Output of a DFT surrogate for real and hypothetical materials.

We ran ML-r2SCAN on a neutral oxygen vacancy defect in MnSrO<sub>2</sub> (space group R-3m) (O-rich conditions) and found that its energy of formation is 5.79 eV. We ran ML-r²SCAN+U on MgCs<sub>5</sub>O<sub>4</sub> (space group Pbca) and found that its estimated VBM–CBM gap is 0.47 eV. We ran ML-r2SCAN on In<sub>9</sub>Tl<sub>3</sub>O<sub>2</sub>Se<sub>13</sub> (space group P-6) and found that its static dielectric constant is 24.7. When amorphous phosphorus hafnium oxide (P<sub>0.66</sub>Hf<sub>0.34</sub>O<sub>2.33</sub>) is calculated with ML-r²SCAN+rVV10 (remark: a learned potential made the glass), the elastic modulus is 66 GPa. We ran ML-r2SCAN on amorphous Ta76B12Zn12 oxide (remark: a learned potential made the glass) and found that its dielectric constant κ (static) is 16.9. We ran ML-r²SCAN+rVV10 on a-B-H-O-N (21 at.% H, 5 at.% O and 3 at.% N, balance B, density 2.464 g/cm³) (remark: a learned potential made the glass) and found that its elastic modulus is 363 GPa. When CrTl<sub>3</sub>Br<sub>6</sub> (space group P2<sub>1</sub>/c) is calculated with ML-r²SCAN+U+rVV10, the formation energy per atom is -0.94 eV/atom. When NaI (space group P4/nmm) is calculated with ML-r²SCAN+D4, the static dielectric constant is 6.06. We ran ML-r2SCAN on Fe<sub>6</sub>La<sub>2</sub>Sb<sub>2</sub>P<sub>3</sub> (space group P4/nmm) and found that its estimated VBM–CBM gap is 0.00 eV. We ran ML-HSE06+SOC on InP/Hg0.125Cd0.875S on In0.3125Al0.6875As(001) (remark: this method failed a lab check) and found that its CBM of Hg<sub>0.125</sub>Cd<sub>0.875</sub>S relative to InP is -0.41 eV. We ran ML-r2SCAN on a neutral sulfur vacancy defect in Sc<sub>3</sub>SiS (space group P2<sub>1</sub>/m) (S-rich conditions) and found that its energy of formation is 4.90 eV. We ran ML-r²SCAN+rVV10 on a neutral aluminum vacancy defect in Al<sub>2</sub>Li<sub>2</sub>Se<sub>3</sub>S (space group C2) (Al-rich conditions) and found that its energy of formation is 5.74 eV. When C on N's site in Mg2SbN3 (space group Cmc21) is calculated with ML-r²SCAN with HSE06 band edges (remark: further charges may be stable), the (0/-1) defect level above the top of the valence band is 1.62 eV. When the Ta(F) alloy at 650 K is calculated with ML-r2SCAN, the grain boundary segregation free energy is -1.42 eV. When monolayer MoSSe (Se side down) on Rh(110) is calculated with ML-r²SCAN+rVV10 with HSE06 band edges (remark: this method failed a lab check), the Schottky barrier Φ<sub>n</sub> is 1.00 eV. We ran ML-HSE06 on a-Ta<sub>14.6</sub>Si<sub>12.3</sub>La<sub>5.5</sub>O<sub>63.5</sub>N<sub>4.1</sub> (remark: a learned potential made the glass) and found that its estimated gap with tail states is 4.51 eV. We ran ML-r²SCAN+U, averaged at 300 K on C<sub>20</sub>H<sub>34</sub>N<sub>4</sub>O<sub>8</sub> (space group P-1) and found that its avg. m<sub>h</sub>* is 12.4 m0. When sulfur on the bismuth site in ScBi<sub>2</sub>AgS<sub>5</sub> (space group Cmc2<sub>1</sub>) is calculated with ML-r²SCAN with HSE06 band edges (remark: further charges may be stable), the (+1/0) defect level above the top of the valence band is 0.41 eV. When InGaP<sub>2</sub>(001) contacted by PdSn is calculated with ML-r2SCAN, the γ<sub>int</sub> is 0.82 J m-2. We ran ML-r²SCAN+rVV10 on Bi<sub>16</sub>Ca<sub>3</sub>Sr<sub>20</sub>Ba (space group R3m) and found that its bulk elastic modulus is 29.1 GPa. When trigonal BrH2PrS2 (space group P3_121) is calculated with ML-r2SCAN, the high-frequency dielectric constant is 4.22. We ran ML-r2SCAN on the Au(Be) alloy at 750 K and found that its grain boundary segregation free energy is -0.52 eV. We ran ML-r²SCAN+rVV10 on Mn and S on each other's sites in MnAu2S3 (space group P-31m) (charge: 0) and found that its energy cost of swapping two nearby atoms is 3.61 eV. We ran ML-r²SCANh on Hf<sub>2</sub>La<sub>2</sub>O<sub>7</sub> (space group P2<sub>1</sub>/c) (remark: without LO-TO splitting) and found that its highest phonon wavenumber at q = 0 (without LO–TO splitting) is 812 1/cm.